SrRuWO6 [P312] by ML-r²SCAN (remark: without LO-TO splitting) -> top zone-centre optical mode 754 1/cm
CuCrSi2S6 [#14] by ML-r²SCAN+rVV10 (remark: without LO-TO splitting) -> top zone-centre optical mode 593 1/cm
Ac2GaSi3N7 [#11] by ML-r²SCAN (remark: without LO-TO splitting) -> top zone-centre optical mode 994 1/cm
Pr5Te3Se2Cl5 [#6] by ML-r²SCAN+rVV10 (remark: without LO-TO splitting) -> top zone-centre optical mode 238 1/cm
NbB4Mo [P-1] by ML-r²SCAN (remark: without LO-TO splitting) -> top zone-centre optical mode 821 1/cm
Ga3Se4 [#2] by ML-r²SCAN+rVV10 (remark: without LO-TO splitting) -> top zone-centre optical mode 298 1/cm
Sm2ZrO4Se [#57] by ML-r²SCAN (remark: without LO-TO splitting) -> top zone-centre optical mode 725 1/cm
Ba2VN3 [#15] by ML-r²SCAN (remark: without LO-TO splitting) -> top zone-centre optical mode 931 1/cm
6H-Ba3ZnRu2O9 by ML-r²SCAN (remark: without LO-TO splitting) -> top zone-centre optical mode 755 1/cm
AsRuO4 [Cmcm] by ML-r²SCAN (remark: without LO-TO splitting) -> top zone-centre optical mode 879 1/cm
Sr5C4O13 [#36] by ML-r²SCAN (remark: without LO-TO splitting) -> top zone-centre optical mode 1531 1/cm
Zn7GeF16 [P42mc] by ML-r²SCAN (remark: without LO-TO splitting) -> top zone-centre optical mode 522 1/cm
ZnSbF5 [#9] by ML-r²SCAN (remark: without LO-TO splitting) -> top zone-centre optical mode 571 1/cm
La2MoO6 [#15] by ML-r²SCAN0 (remark: without LO-TO splitting) -> top zone-centre optical mode 913 1/cm
BaCaFe4O8 [#4] by ML-r²SCAN+U (remark: without LO-TO splitting) -> top zone-centre optical mode 786 1/cm
YBe9Co3AgSe14 [#14] by ML-r²SCAN (remark: without LO-TO splitting) -> top zone-centre optical mode 579 1/cm
CrCaCO6 [#102] by ML-r²SCAN+U (remark: without LO-TO splitting) -> top zone-centre optical mode 1336 1/cm
K3AsO4 [#62] by ML-r²SCAN (remark: without LO-TO splitting) -> top zone-centre optical mode 835 1/cm
CuZnCoF6 [#82] by ML-r²SCAN+U (remark: without LO-TO splitting) -> top zone-centre optical mode 507 1/cm
HCl [C2/c] by ML-r²SCAN+rVV10 (remark: without LO-TO splitting) -> top zone-centre optical mode 2103 1/cm
V2(MoO4)3 [#2] by ML-r²SCAN+U (remark: without LO-TO splitting) -> top zone-centre optical mode 968 1/cm
Ca2MoN3 [P1] by ML-r²SCAN (remark: without LO-TO splitting) -> top zone-centre optical mode 892 1/cm
HfCrGe [#139] by ML-r²SCAN (remark: without LO-TO splitting) -> top zone-centre optical mode 271 1/cm
CuZnTa2O7 [#2] by ML-r²SCAN (remark: without LO-TO splitting) -> top zone-centre optical mode 866 1/cm
Sr4Sm4Ga3AlO16 [P-1] by ML-r²SCAN (remark: without LO-TO splitting) -> top zone-centre optical mode 740 1/cm
Mg4Zn3In [#123] by ML-r²SCAN (remark: without LO-TO splitting) -> top zone-centre optical mode 254 1/cm
LaBiGeO6 [#64] by ML-r²SCAN (remark: without LO-TO splitting) -> top zone-centre optical mode 710 1/cm
CuMnCr4Se8 [#216] by ML-r²SCAN (remark: without LO-TO splitting) -> top zone-centre optical mode 280 1/cm
Sr3ZnSb2O9 [#164] by ML-r²SCAN (remark: without LO-TO splitting) -> top zone-centre optical mode 793 1/cm
Fe2(O2)F5 [Imma] by ML-r²SCAN+U (remark: without LO-TO splitting) -> top zone-centre optical mode 1470 1/cm
Hg(ClO4)2·6H2O [#164] by ML-r²SCAN (remark: without LO-TO splitting) -> top zone-centre optical mode 3762 1/cm
Be2PO3N [P21/m] by ML-r²SCAN (remark: without LO-TO splitting) -> top zone-centre optical mode 1207 1/cm